Estimated by a model fitted to DFT

[ML-predicted HSE06] HfSiO4 (I41/amd), P_O substitutional defect with interstitial Fe as its nearest neighbour (remark: shallow levels aren't counted): +1/0 level below the conduction band minimum = 3.55 eV
[ML-HSE06] diamond cubic Si, pair made of a substitutional vanadium atom and cobalt in an interstitial position (remark: shallow levels aren't counted): (+1/0) defect level below the bottom of the conduction band = 0.65 eV
[surrogate HSE06] α-Al2O3 (R-3c), one Zr atom in place of a host Al atom paired with an interstitial Cr atom at nearest-neighbour distance (remark: shallow levels aren't counted): CBM-referenced depth of ε(+4/+3) = 6.95 eV
[surrogate HSE06] zinc-blende GaAs (F-43m), nearest-neighbor pair of a Cl interstitial and B replacing a Ga atom (remark: shallow levels aren't counted): transition level below conduction band (+1/0) = 0.64 eV
[ML-HSE06] β-Ga2O3, In on Ga's site next to interstitial N (remark: shallow levels aren't counted): ε(0/-1) measured down from the conduction band edge = 1.42 eV
[ML-HSE06] bulk hexagonal BN, C substituting for B adjacent to a single Sr atom replacing B (remark: shallow levels aren't counted): transition level below conduction band (+2/+1) = 5.15 eV
[surrogate HSE06] beta-Si3N4, complex of Ba at a Si site and a V_N vacancy (remark: shallow levels aren't counted): ε(+3/+2) measured down from the conduction band edge = 5.46 eV
[estimated HSE06] litharge-type SnO, Ga on the Sn site beside a Be atom occupying a Sn site (remark: shallow levels aren't counted): transition level below conduction band (0/-1) = 0.37 eV
[ML-predicted HSE06] cubic Sc2O3, Al_Sc-Cl_i complex (remark: shallow levels aren't counted): charge transition level (+1/0) below the conduction band minimum = 2.66 eV
[estimated HSE06] zircon, ZrSiO4, Ge occupying one Si site next to the Zn_Zr substitutional defect (remark: shallow levels aren't counted): energy of the +1/0 transition below the conduction band bottom = 6.06 eV
[ML-predicted HSE06] wurtzite AlN, arsenic in place of one nitrogen atom paired with yttrium in place of one aluminum atom (remark: shallow levels aren't counted): transition level below conduction band (+4/+3) = 5.34 eV
[estimated HSE06] α-quartz SiO2, interstitial O next to an interstitial Cr atom (remark: shallow levels aren't counted): energy of the +1/0 transition below the conduction band bottom = 4.67 eV